Estimates, from a fitted model

# ML-estimated thermal conductivity [W/(m K)]; ML-estimated ΔH_f [eV atom⁻¹]; ML-estimated melting point [kelvins]; ML-estimated Debye temperature [K]
GdNbP2O is 2.72, -1.88, 1869, 340
CaEu2O4 is 3.74, -3.38, 2246, 380
Ga2Rb4Te5 is 0.66, -0.95, 939, 140
Sc2MgO4 is 11.5, -3.69, 2612, 680
Cu3NbV3.97Se0.03 is 17.0, -0.01, 1425, 360
I-42d KGaS2 is 3.09, -1.25, 1206, 240
Gd2Hf0.8Zr1.2O7 is 1.52, -3.82, 2540, 480
Na12As4Se13 is 0.82, -0.90, 778, 190